These notes report only estimates from a machine-learned model of what the named methods would give, not calculations or measurements. Some random noise has been added.

For reference, the surrogate r2SCAN+rVV10 work of separation for the interface between Ba(110) and Zr-terminated ZrB₂(0001) (aluminium diboride type) containing an amount of sulfur equivalent to 1/2 ML (remark: this method has passed no lab check, and failed one on pairs that react) is about 1.9 J m⁻².
The predicted complex binding energy for neutral defects (positive if bound) for an interstitial B atom adjacent to an interstitial vanadium atom in diamond cubic silicon, using surrogate HSE06, is 1.9 eV.
Q: What is the surrogate r²SCAN best-site segregation energy (interface minus semiconductor interior) for an interstitial nitrogen atom at the junction of LaGe and Si(100) (remark: an idealized interface)? A: -2.6 eV.
Question: For the Ag₃Sn (relaxed from COD 9011118)/Si(100) heterointerface hosting vanadium at an interstitial site (remark: an idealized interface), what is the interface segregation energy (lowest-energy interface site minus semiconductor bulk site) in surrogate r²SCAN? Answer: -1.4 eV.
The E_b for neutral defects (positive if bound) obtained with surrogate HSE06 for a defect pair of a substitutional iron atom and a sulfur interstitial in Si (silicon) is 1.88 eV.
Checked the surrogate HSE06 E_bind (energy released on pairing) for neutral pair from neutral constituents for Nb on Si's site next to interstitial Cl in HfSiO4 (I41/amd) and got about 6.2 eV.
The predicted interface segregation energy for the Ta_i defect at an interface site in the Er (hcp)/Si(111) stack (remark: an idealized interface), using surrogate r²SCAN, is about -0.86 eV.
In the surrogate r²SCAN description of Sn(100) on Ni₂Si(210) (Co2Si type) with hydrogen impurities at 1.3e15 cm⁻² between them (remark: not checked against measurements), the relaxed work of separation is 0.61 J m⁻².
The surrogate r2SCAN+rVV10 impurity-modified work of separation for a film of CuZn(110) on Ni₂B(101) (CuAl2 type) with sulfur at a coverage of 0.50 ML at the interface (remark: this method has passed no lab check, and failed one on pairs that react) is about 1.2 J m⁻².
System: phosphorus substituting for Si at the SiGe(100) face beneath a layer of Y₃Au₂ (relaxed from COD 2018283) (remark: an idealized interface); functional: surrogate r²SCAN; energy of segregation (dopant at the optimal interface site minus dopant in the semiconductor): about -2.05 eV.
Note that the surrogate r²SCAN best-site segregation energy (interface minus semiconductor interior) for interstitial zirconium sitting between the a-SiO₁.₂₂N₀.₅₂ film and the Si(100) surface (remark: an idealized interface; a learned potential made the glass) is -0.1 eV.
For a vacancy of S next to In on Zn's site in zinc-blende ZnS (F-43m), we find the surrogate HSE06 binding energy of the complex (isolated defects minus complex) for neutral defects to be about 1.93 eV.
With exchange and correlation described by surrogate r²SCAN, the interfacial dopant segregation energy for indium at a site normally held by Ge placed at the WSi₂-on-Ge(100) interface (remark: an idealized interface) is -0.7 eV.
For reference, the surrogate HSE06 association energy for neutral defects (> 0 is attractive) for interstitial Zn complexed with Ca replacing Be in bromellite (beryllium oxide) is about 1.1 eV.
